Estimates from a network trained on simulations for real and hypothetical materials (not simulated directly):

AlGaP2 (No. 160) by ML-r2SCAN meta-GGA -> total (electronic + ionic) dielectric constant 10.4
Au(001) on KCl(110) (rock salt structure) by ML-r2SCAN+rVV10 (remark: this method failed a lab check) -> work of separation (WoS) 0.45 J m⁻²
a-HfO2–Sr3Si interface, with 4.5 O/nm² at the interface by ML-r2SCAN meta-GGA (remark: a learned potential made the glass; this method failed a lab check) -> effective work function of the metal on the dielectric 3.31 eV
CeRuSn (No. 43), (010) face by ML-r2SCAN meta-GGA -> γ_surf 1.09 J m⁻²